Machine-learning estimates, not calculations

[estimated r²SCAN] 3C-CSi, zirconium–vacancy pair moving on the silicon sublattice, +1 charge state: migration barrier = 5.9 eV